Calculated results with some random noise added

* wurtzite gallium mononitride, F_i–Zn_Ga: approximate DFT-HSE06 (remark: Zn_Ga–F_i can rearrange into a lower defect) charge-state transition level (0/−) referenced to the VBM 1.09 eV
* o-hafnium dioxide (Pca21, no. 29), V_O–Sr_Hf: approximate DFT-HSE06 charge-state transition level (2−/4−) referenced to the VBM 5.52 eV
* monoclinic ordered Hf0.5Zr0.5O2 (Pc, no. 7), Y_Hf–W_Hf, an ordered alloy: approximate DFT-HSE06 charge-state transition level (−/2−) referenced to the VBM 4.64 eV
* corundum (aluminium oxide), Mg_Al–Cl_O: approximate DFT-HSE06 charge-state transition level (2+/0) referenced to the VBM 0.17 eV